- IrSi₃Sb₄ (P-3m1): ML-r2SCAN energy of formation -0.01 eV/atom